Estimated by a model fitted to DFT

1. tetragonal TaP(103)/cubic C(100) junction: estimated r2SCAN+rVV10 (remark: this method failed a lab check: work of separation) W_sep 2.75 J/m^2
2. tetragonal HfSiS(001)/cubic Y₂Ti₂O₇(100) junction: estimated r2SCAN+rVV10 (remark: this method failed a lab check: work of separation) W_sep 1.21 J/m^2
3. Sc(0001) on Nb-ended Nb2AlC(0001) (211 MAX structure): estimated r2SCAN+rVV10 (remark: this method has passed no lab check, and failed one on pairs that react) W_sep 4.01 J/m^2
4. hexagonal MgB₂(101̄1)/half-Heusler DyNiSb(100) junction: estimated r2SCAN+rVV10 (remark: this method failed a lab check: work of separation) W_sep 2.27 J/m^2
5. D03 LaMg₃(100)/cubic LaSn₃(100) junction: estimated r2SCAN+rVV10 W_sep 2.04 J/m^2
6. Pmn21 Cu2CdSiS4(010) on P-3m1 CaZn2As2(10-11): estimated r2SCAN+rVV10 W_sep 0.49 J/m^2
7. I4/mmm TiH2(101) on R-3m KNdTe2(10-14): estimated r2SCAN+rVV10 (remark: this method failed a lab check: work of separation) W_sep 0.65 J/m^2
8. tetragonal ZrSiSe(001)/orthorhombic CoB(001) junction: estimated r2SCAN+rVV10 W_sep 1.28 J/m^2
9. Ce(111) on top of HfC(001): estimated r2SCAN+rVV10 (remark: this method has passed no lab check, and failed one on pairs that react) W_sep 2.34 J/m^2
10. orthorhombic V₃B₄(001)/β-Mn-type Mo₃Al₂C(100) junction: estimated r2SCAN+rVV10 W_sep 5.6 J/m^2
11. hexagonal Zn(0001)/cubic ZrRu(100) junction: estimated r2SCAN+rVV10 W_sep 3.67 J/m^2
12. B1 LaBi(100)/trigonal MgBr₂(0001) junction: estimated r2SCAN+rVV10 (remark: this method failed a lab check: work of separation) W_sep 0.22 J/m^2
13. Fm-3m ThO2(111) on R-3m TlErS2(0001): estimated r2SCAN+rVV10 W_sep 0.3 J/m^2
14. cubic CdS(100)/cubic SrO(100) junction: estimated r2SCAN+rVV10 W_sep 0.83 J/m^2
15. trigonal Sc₂C(0001)/trigonal Co₂AlSi₂(0001) junction: estimated r2SCAN+rVV10 W_sep 3.43 J/m^2
16. orthorhombic HfSi₂(010)/orthorhombic YGe₃(021) junction: estimated r2SCAN+rVV10 W_sep 2.51 J/m^2